Machine-learning estimates, not calculations

When the orthorhombic Nb₃B₄(001)/TaN(101̄1) [P6̄m2] interface is calculated with estimated r2SCAN+rVV10, the work of separation (WoS) is 3.8 J m⁻².
When Fm-3m Li3Sb(110) on I-42d ZnSiAs2(110) is calculated with estimated r2SCAN+rVV10, the work of separation (WoS) is 1 J m⁻².
We ran estimated r2SCAN+rVV10 on Fm-3m Au(111) on Pm-3m HfIr3(110) and found that its work of separation (WoS) is 3.4 J m⁻².
We ran estimated r2SCAN+rVV10 on CuAu(101) on top of RuB₂(210) (remark: this method has passed no lab check, and failed one on pairs that react) and found that its interfacial cleavage energy is 2.8 J m⁻².
We ran estimated r2SCAN+rVV10 on the tetragonal W₂B(101)/hexagonal Ru(0001) interface and found that its work of separation (WoS) is 5.4 J m⁻².
When the CuAu-type NbIr(110)/hexagonal HfB₂(0001) interface is calculated with estimated r2SCAN+rVV10, the work of separation (WoS) is 5.7 J m⁻².
We ran estimated r2SCAN+rVV10 on the tetragonal NbRu(111)/trigonal BeF₂(101̄0) interface (remark: this method failed a lab check: work of separation) and found that its work of separation (WoS) is 1.1 J m⁻².
When the bct In(101)/orthorhombic Ag₃Sn(021) interface is calculated with estimated r2SCAN+rVV10, the work of separation (WoS) is 1.3 J m⁻².
We ran estimated r2SCAN+rVV10 on the trigonal BaSb₂O₆(112̄0)/orthorhombic FeSe₂(001) interface and found that its work of separation (WoS) is 1.3 J m⁻².
When the hexagonal PbI₂(0001)/chalcopyrite-type CuPN₂(100) interface is calculated with estimated r2SCAN+rVV10, the work of separation (WoS) is 0.5 J m⁻².
We ran estimated r2SCAN+rVV10 on Pnma TlAgTe(100) on P63/mmc LiO(10-10) and found that its work of separation (WoS) is 0.5 J m⁻².
When the PbFCl-type LaSF(001)/cubic SrTiO₃(100) interface is calculated with estimated r2SCAN+rVV10, the work of separation (WoS) is 0.9 J m⁻².
We ran estimated r2SCAN+rVV10 on the cubic Ge(100)/cubic SrZrO₃(110) interface and found that its work of separation (WoS) is 1.2 J m⁻².
When the hexagonal TaB₂(101̄2)/cubic NbN(100) interface is calculated with estimated r2SCAN+rVV10, the work of separation (WoS) is 4 J m⁻².
When the tetragonal Cr₅B₃(112)/orthorhombic CuSbS₂(001) interface is calculated with estimated r2SCAN+rVV10 (remark: this method failed a lab check: work of separation), the work of separation (WoS) is 3.2 J m⁻².
We ran estimated r2SCAN+rVV10 on the trigonal SrMg₂Bi₂(0001)/rhombohedral FeBO₃(0001) interface and found that its work of separation (WoS) is 1.5 J m⁻².